2L-NbBr$_{2}$
functional: ML-r2SCAN+rVV10
remark: this method failed a lab check
separation energy per unit area: 0.231 J/m²

Zn$_{2}$HgSe$_{3}$ (space group Fdd2), mercury–zinc anti-site defect pair, charge: 0
functional: ML-r2SCAN
formation energy of a pair of neighbouring anti-site defects: 0.06 eV

yttrium niobate (space group I-4)
functional: ML-HSE06
optical dielectric constant: 3.25

NbRh on a GaN(000-1) substrate
functional: ML-r2SCAN with HSE06 band edges
remark: this method failed a lab check
n-type barrier height: 0.60 eV